ML estimates for known or invented materials

compound & functional & remark & work of separation [J/m²] \\
\hline
XeIF$_{7}$(110) (I4/m)/CuGaTe$_{2}$(110) (I$\bar{4}$2d) junction & ML-r²SCAN+rVV10 & this method failed a lab check & 0.5 \\